At the ML-r²SCAN+rVV10 level, Zn2SnGeAs4 (space group I-42m) shows a vibrational free energy at 1000 K of -403 meV/atom.
According to ML-r2SCAN, KV$_{3}$O$_{6}$(SeO$_{3}$)$_{2}$ (space group P6$_{3}$, hexagonal) has a vibrational free energy at 1000 K of -218 meV/atom.
At the ML-r²SCAN+rVV10 level, Nb$_{2}$Tl$_{6}$Te$_{4}$Se$_{3}$ (space group P3m1, trigonal) shows a vibrational free energy at 1000 K of -591 meV/atom.
At the ML-r2SCAN level, YBiO$_{3}$ (space group R$\bar{3}$, rhombohedral) shows a vibrational free energy at 1000 K of -297 meV/atom.
At the ML-r²SCAN+rVV10 level, Rb2Sb3 (space group Fmmm) shows a vibrational free energy at 1000 K of -603 meV/atom.
At the ML-r2SCAN level, Zn$_{2}$ZrO$_{4}$ (space group Imma, orthorhombic) shows a vibrational free energy at 1000 K of -242 meV/atom.
According to ML-r2SCAN, TlH2PO4 (space group Pna21) has a vibrational free energy at 1000 K of -149 meV/atom.
According to ML-r²SCAN+rVV10, GeOI2 (space group C2) has a vibrational free energy at 1000 K of -453 meV/atom.
According to ML-r2SCAN, Pb$_{3}$Zn$_{3}$(SO$_{6}$)(PO$_{4}$)$_{2}$ (space group P$\bar{1}$, triclinic) has a vibrational free energy at 1000 K of -238 meV/atom.
At the ML-r2SCAN level, Ba$_{3}$TmPtRuO$_{9}$ (space group C2/m, monoclinic) shows a vibrational free energy at 1000 K of -285 meV/atom.
At the ML-r2SCAN level, VRhF6 (space group P312) shows a vibrational free energy at 1000 K of -236 meV/atom.
At the ML-r²SCAN+U+rVV10 level, C$_{4}$H$_{6}$MnO$_{6}$ (space group P3$_{1}$, trigonal) shows a vibrational free energy at 1000 K of -13 meV/atom.